Estimates, from a fitted model

# ML-estimated static permittivity; ML-estimated Debye characteristic temperature [K]; ML-estimated bandgap [electron-volts]; ML-estimated atomic volume [Å³/atom]
ZrHgSe₃, 29.8 176 1.06 25
ordered Cd₀.₇₅Zn₀.₂₅O, 17.1 352 2.53 12.4
GePb₂O₄, 18.9 224 3.19 17.1
La2Hf2SiC2O11, 13.2 397 5.51 13.0
V₆Ga₄Co₃O₂₄, 10.1 482 2.01 11.8
Eu2NF, 23.7 292 1.02 18.4
BaLa2NiS5, 22.2 271 1.37 24
PbTi₂N₀.₀₄B₁.₉₆O₈, 32.0 424 3.29 11.5
Ba₆Ca₄Mo₂As₂O₁₃, 16.2 316 1.31 17.3
SrClI (space group Pnma), 9.1 182 5.79 32
Dy2Cu2O5, 11.8 382 2.22 13.2
Co₁.₇Zn₀.₃SiO₄ (space group Fd3̄m), 9.4 618 3.58 9.8
Eu₂HLiO₇S₂, 8.7 353 2.62 12.5
LaVTe₄, 16.7 171 0.19 30
K₃SmP₂O₈, 9.8 399 7.24 14.7
Al₀.₇₇In₀.₂₃N, 9.7 707 4.08 11.4
AgPO₆Hg₃ (space group R3̄c), 10.8 183 2.61 14.6
Ba2NbIn0.92Ga0.08La0.036O6.05 (space group Fm-3m), 30.2 452 3.70 14.2
BaBrCl (barium bromide chloride), 8.0 197 6.85 31
NaSbSeIBr, 26.0 145 1.82 31
Gd₃ONS₂, 18.0 293 2.66 19.6